Predictions of a model fitted to DFT (not first-principles results).

Calculations on PdGe/BP(001) with ML-r2SCAN with HSE06 band edges (remark: this method failed a lab check) yield an electron barrier of 1.24 eV.